Machine-learning estimates, not calculations

When CoSn(20-21) deposited on Ti2InN(0001) is calculated with ML-predicted r²SCAN+rVV10, the work of separation per unit area is 3.99 J m-2.

When FePt(001) deposited on Ba3TiS5(001) is calculated with ML-predicted r²SCAN+rVV10 (remark: this method failed a lab check: work of separation), the work of separation per unit area is 1.06 J m-2.

When Ti6O(0001) deposited on Bi3Se4(0001) is calculated with ML-predicted r²SCAN+rVV10, the work of separation per unit area is 3.22 J m-2.

We ran ML-predicted r²SCAN+rVV10 on KBiS2(10-14) deposited on cubic GeTe(100) and found that its work of separation per unit area is 0.66 J m-2.

We ran ML-predicted r²SCAN+rVV10 on Al(111) on CaTiO3(001) (orthorhombic perovskite structure) (remark: this method failed a lab check: a work of adhesion's change between two substrates) and found that its interface separation energy is 1.12 J m-2.

We ran ML-predicted r²SCAN+rVV10 on ZrS(001) deposited on rhombohedral Ga2O3(0001) (remark: this method failed a lab check: work of separation) and found that its work of separation per unit area is 0.65 J m-2.

When HfB12(110) deposited on MoC(11-20) is calculated with ML-predicted r²SCAN+rVV10, the work of separation per unit area is 4.66 J m-2.

We ran ML-predicted r²SCAN+rVV10 on GaS(0001) deposited on Nb2O5(001) and found that its work of separation per unit area is 0.21 J m-2.

When Ir3Si4(100) deposited on Tm(0001) is calculated with ML-predicted r²SCAN+rVV10, the work of separation per unit area is 3.93 J m-2.

We ran ML-predicted r²SCAN+rVV10 on ScAs(100) deposited on cubic CdSe(100) (remark: this method failed a lab check: work of separation) and found that its work of separation per unit area is 0.51 J m-2.

We ran ML-predicted r²SCAN+rVV10 on Hf5Al3N(10-10) deposited on Zr(0001) and found that its work of separation per unit area is 3.43 J m-2.

We ran ML-predicted r²SCAN+rVV10 on a V(110) coating on B-ended aluminium diboride-type YB2(0001) (remark: this method has passed no lab check, and failed one on pairs that react) and found that its interface separation energy is 7.02 J m-2.

We ran ML-predicted r²SCAN+rVV10 on PrHg(100) deposited on Na(100) and found that its work of separation per unit area is 0.93 J m-2.

We ran ML-predicted r²SCAN+rVV10 on MoGe2(101) deposited on MgTiO3(01-12) (remark: this method failed a lab check: work of separation) and found that its work of separation per unit area is 1.16 J m-2.

We ran ML-predicted r²SCAN+rVV10 on Pm-3m SrMg(100) on P63/mmc Ti2GaN(0001) and found that its work of separation per unit area is 2.43 J m-2.

We ran ML-predicted r²SCAN+rVV10 on cubic C(100) deposited on t-HfO2(100) and found that its work of separation per unit area is 1.35 J m-2.

We ran ML-predicted r²SCAN+rVV10 on Fm-3m ZrN(100) on I4/m Ta4N5(001) and found that its work of separation per unit area is 2.55 J m-2.

We ran ML-predicted r²SCAN+rVV10 on a Cd(0001) coating on rock salt-type NbN(110) (remark: this method has passed no lab check, and failed one on pairs that react) and found that its interface separation energy is 1.86 J m-2.

When Fe(110) deposited on PtCoO2(01-12) is calculated with ML-predicted r²SCAN+rVV10, the work of separation per unit area is 3.47 J m-2.

When a Ca(001) coating on ruthenium diboride-type RuB2(110) is calculated with ML-predicted r²SCAN+rVV10 (remark: this method has passed no lab check, and failed one on pairs that react), the interface separation energy is 2.46 J m-2.

When NbTe2(10-1) deposited on Pt3Si(11-1) is calculated with ML-predicted r²SCAN+rVV10, the work of separation per unit area is 1.22 J m-2.

We ran ML-predicted r²SCAN+rVV10 on P6222 TaGe2(10-10) on Fm-3m LaSb(100) and found that its work of separation per unit area is 1.62 J m-2.

We ran ML-predicted r²SCAN+rVV10 on YZn(110) deposited on Ti9Se2(100) and found that its work of separation per unit area is 2.81 J m-2.

We ran ML-predicted r²SCAN+rVV10 on P4/mbm Ta3B2(100) on Pnma Co2Si(101) and found that its work of separation per unit area is 5.14 J m-2.

We ran ML-predicted r²SCAN+rVV10 on LaRh2(111) deposited on RuAs2(010) (remark: this method failed a lab check: work of separation) and found that its work of separation per unit area is 2.5 J m-2.

When BaMg2P2(0001) deposited on TiS2(0001) is calculated with ML-predicted r²SCAN+rVV10, the work of separation per unit area is 0.72 J m-2.

We ran ML-predicted r²SCAN+rVV10 on a NiAl(110) coating on TiO2(100) (rutile type) (remark: this method failed a lab check: a work of adhesion's change between two substrates) and found that its interface separation energy is 0.75 J m-2.

When ScAlN2(110) [wurtzite (10-10)] deposited on PbBi2S4(001) is calculated with ML-predicted r²SCAN+rVV10, the work of separation per unit area is 1.25 J m-2.

When TiRe(111) deposited on InP(111)B is calculated with ML-predicted r²SCAN+rVV10 (remark: this method failed a lab check: work of separation), the work of separation per unit area is 4.85 J m-2.

When Re(0001) deposited on ZnSe(111)A is calculated with ML-predicted r²SCAN+rVV10 (remark: this method failed a lab check: work of separation), the work of separation per unit area is 1.44 J m-2.

When Ga2Se3(010) deposited on Sb2S3(101) is calculated with ML-predicted r²SCAN+rVV10, the work of separation per unit area is 0.31 J m-2.

We ran ML-predicted r²SCAN+rVV10 on FePt(001) deposited on CaCd2As2(10-11) (remark: this method failed a lab check: work of separation) and found that its work of separation per unit area is 2.58 J m-2.